Machine-learning estimates, not calculations

With surrogate r²SCAN+rVV10, we obtain for hexagonal GaN (101̄0) with a BaSiF₆ (112̄0) overlayer a work of separation (WoS) of 0.51 J m-2. Calculations on P63/mmc MnBi(10-10) on P63/mmc Mg(10-11) with surrogate r²SCAN+rVV10 yield a work of separation (WoS) of 1.23 J m-2. With surrogate r²SCAN+rVV10, we obtain for AlN (112̄0) with a Sr₂Sn (100) overlayer a work of separation (WoS) of 1.01 J m-2. Calculations on hexagonal GaN (101̄0) with a ZrRh₃ (100) overlayer with surrogate r²SCAN+rVV10 (remark: this method failed a lab check: work of separation) yield a work of separation (WoS) of 2.94 J m-2. With surrogate r²SCAN+rVV10, we obtain for the CoO-ended PtCoO₂ (011̄1)–Rh (001) interface (remark: this method has passed no lab check, and failed one on pairs that react) an interfacial cleavage energy of 2.98 J m-2. With surrogate r²SCAN+rVV10, we obtain for P21/m ZrSe3(001) on R-3m Bi2Te2S(0001) a work of separation (WoS) of 0.31 J m-2. Calculations on Ibam SiSe2(010) on P-42m AgIn5Se8(001) with surrogate r²SCAN+rVV10 yield a work of separation (WoS) of 0.28 J m-2. Calculations on CuInSe₂ (101) with a Cr (110) overlayer with surrogate r²SCAN+rVV10 (remark: this method failed a lab check: work of separation) yield a work of separation (WoS) of 2.26 J m-2. With surrogate r²SCAN+rVV10, we obtain for I4/mcm Ni2B(101) on Fm-3m Rh(111) a work of separation (WoS) of 4.46 J m-2. With surrogate r²SCAN+rVV10, we obtain for KH (110) with a LaGaO₃ (100) overlayer a work of separation (WoS) of 0.98 J m-2. Calculations on Pm-3n W(110) on Pm-3n Nb3Ge(100) with surrogate r²SCAN+rVV10 yield a work of separation (WoS) of 5.2 J m-2. Calculations on Fm-3m BaS(100) on Fm-3m SrTe(100) with surrogate r²SCAN+rVV10 yield a work of separation (WoS) of 0.89 J m-2. With surrogate r²SCAN+rVV10, we obtain for ZrRu (110) with a MoP (101̄0) overlayer a work of separation (WoS) of 4.17 J m-2. With surrogate r²SCAN+rVV10, we obtain for LaSeF (101̄0) with a Ba₂SnO₄ (001) overlayer a work of separation (WoS) of 0.81 J m-2. Calculations on NbC (100) with a ScPd₃ (110) overlayer with surrogate r²SCAN+rVV10 yield a work of separation (WoS) of 2.55 J m-2. Calculations on CuPd(110) on HfO2(001) (baddeleyite structure) with surrogate r²SCAN+rVV10 (remark: this method failed a lab check: a work of adhesion's change between two substrates) yield an interfacial cleavage energy of 1.4 J m-2. With surrogate r²SCAN+rVV10, we obtain for HfW₂ (110) with a Re (101̄0) overlayer a work of separation (WoS) of 5.54 J m-2. Calculations on Os (101̄1) with a Tm (101̄1) overlayer with surrogate r²SCAN+rVV10 yield a work of separation (WoS) of 4.56 J m-2. Calculations on Pm-3m SrMg(110) on I-4 Ni3P(100) with surrogate r²SCAN+rVV10 yield a work of separation (WoS) of 2.51 J m-2. Calculations on ZrRh₃ (110) with a Nb₄O₅ (100) overlayer with surrogate r²SCAN+rVV10 yield a work of separation (WoS) of 4.28 J m-2. With surrogate r²SCAN+rVV10, we obtain for Na₂Te (110) with a ScNbO₄ (110) overlayer a work of separation (WoS) of 0.7 J m-2. Calculations on BaSnF₆ (112̄0) with a Bi₂Ru₂O₇ (111) overlayer with surrogate r²SCAN+rVV10 (remark: this method failed a lab check: work of separation) yield a work of separation (WoS) of 0.69 J m-2. Calculations on HgF₂ (111) with a hexagonal La (0001) overlayer with surrogate r²SCAN+rVV10 (remark: this method failed a lab check: work of separation) yield a work of separation (WoS) of 6.45 J m-2. With surrogate r²SCAN+rVV10, we obtain for rhombohedral InSe (0001) with a Pb (110) overlayer (remark: this method failed a lab check: work of separation) a work of separation (WoS) of 0.35 J m-2.